NbVSc6 (space group P4/mmm) by ML-r²SCAN → Young's modulus 88 GPa
Sn2MgTb2 (space group P63/mmc) by ML-r²SCAN (remark: 4f moments left out) → net magnetic moment 0.000 μB/atom
Ca2Y13Sb7 (space group P2/c) by ML-r²SCAN → estimated band gap with spin-orbit coupling 0.00 eV
IrZnCrV (space group F-43m) by ML-r²SCAN → interband ε2 (2 eV) 33.0
CrY2Ba3O9 (space group P-3m1) by ML-r2SCAN shifted to the HSE06 gap → onset of direct absorption at 1 per μm 1.74 eV
Fe2GaAsSe3 (space group Cm) by ML-r2SCAN+rVV10 and r2SCAN → hole polaron mass 1.22 m_e
Mn9SbB6 (space group I4/m) by ML-r²SCAN → volume 10.23 Å³/atom
TiH5N7O3 (space group C2/c) by ML-r2SCAN+rVV10 → volume 9.57 Å³/atom
Ga3Pd2 (space group P-3m1) by ML-r²SCAN → plasmonic quality −ε1/ε2 at 633 nm 0.07
C12H13ScF2O4 (space group P-1) by ML-r2SCAN + spin-orbit coupling → valence spin splitting coefficient α 0.0000 eV Å
FeScSr2F10 (space group Fdd2) by ML-r2SCAN+U → largest atomic moment 4.1 μB
Bi8Te5Se5O2 (space group C2/m) by ML-r2SCAN+rVV10 shifted to the HSE06 gap → estimated onset above band gap 0.275 eV
PtN2Se2 (space group C2/m), missing Se atom by ML-HSE (remark: further charges may be stable) → transition level below conduction band (+1/0) 1.54 eV
non-crystalline Si0.8H0.13W0.07 (mass density 2.402 g cm⁻³) by ML-r2SCAN+rVV10 (remark: a learned potential made the glass) → mean bond length 2.294 Å
Ir2LaP2 (space group C2/c) by ML-r²SCAN → resistivity times mean free path 32.1 ×10⁻¹⁶ Ω m²
AgAsS3 (space group C2/m) by ML-r²SCAN → distance to the next valence band 0.130 eV